Estimates for ideal, clean interfaces

Crystal, Method, Remark, Ideal work of separation [J m-2]
MgTa2O6(100) (P4_2/mnm)/Rb2O(100) (Fm-3m), ML-predicted r2SCAN+rVV10, -, 0.6
Cmcm Y3Ge4(001) on P63/mcm Nb5N6(10-10), ML-predicted r2SCAN+rVV10, -, 2.6
P63/mmc Zr2InN(0001) on P-62m CaAgAs(10-10), ML-predicted r2SCAN+rVV10, this method failed a lab check: work of separation, 2.9
Ir3Si4(100) (Pnma)/WSi2(001) (I4/mmm), ML-predicted r2SCAN+rVV10, -, 3.3
Pd7Se4(100) (P2_12_12)/ZnSnF6(01-12) (R-3), ML-predicted r2SCAN+rVV10, this method failed a lab check: work of separation, 0.6
Im-3m Nb(110) on P63/mmc Re(10-11), ML-predicted r2SCAN+rVV10, -, 5.8
SrTl(100) (Pm-3m)/MoS2(0001) (P6_3/mmc), ML-predicted r2SCAN+rVV10, this method failed a lab check: work of separation, 1.4
Pmn21 Cu3PSe4(010) on Pna21 ZnCl2(100), ML-predicted r2SCAN+rVV10, -, 0.6
Nb5Si3(110) (I4/mcm)/PdGa(110) (P2_13), ML-predicted r2SCAN+rVV10, -, 3.7
Pt3Sn(111) deposited on TiN(001), ML-predicted r2SCAN+rVV10, "this method has passed no lab check, and failed one on pairs that react", 2.1
Cu(110) (Fm-3m)/ZrB12(100) (Fm-3m), ML-predicted r2SCAN+rVV10, -, 3.3
Cu(111) on Ta3N5(110) (pseudobrookite structure), ML-predicted r2SCAN+rVV10, this method failed its lab check, 1.5
Fm-3m ZrB12(111) on Pm-3m NbRh3(111), ML-predicted r2SCAN+rVV10, -, 5.9
R-3m CdCl2(0001) on R-3m RbLaSe2(0001), ML-predicted r2SCAN+rVV10, -, 0.1
P-3m1 TiTe2(0001) on P-6m2 ZrTe(10-10), ML-predicted r2SCAN+rVV10, -, 0.3
ThP(100) (Fm-3m)/SrTiN2(001) (P4/nmm), ML-predicted r2SCAN+rVV10, this method failed a lab check: work of separation, 0.7
BeS(110) (F-43m)/KI(110) (Fm-3m), ML-predicted r2SCAN+rVV10, -, 0.4
Pa-3 PtAs2(100) on I-42d CdSnP2(100), ML-predicted r2SCAN+rVV10, -, 1.3
Pm-3m TiRu(110) on Pnma ThSe2(001), ML-predicted r2SCAN+rVV10, this method failed a lab check: work of separation, 2.2
ErMg(100) (Pm-3m)/Li2AgSb(110) (F-43m), ML-predicted r2SCAN+rVV10, this method failed a lab check: work of separation, 1.8
TiIr3(110) (Pm-3m)/CoSn2(100) (I4/mcm), ML-predicted r2SCAN+rVV10, -, 3.3
Bi2Te3(0001) (R-3m)/Cu2SiS3(010) (Cc), ML-predicted r2SCAN+rVV10, -, 0.3
TaC(100) (Fm-3m)/Ba3As2O8(01-12) (R-3m), ML-predicted r2SCAN+rVV10, this method failed a lab check: work of separation, 0.9
Ca(100) (Fm-3m)/GaAs(100) (F-43m), ML-predicted r2SCAN+rVV10, this method failed a lab check: work of separation, 3.2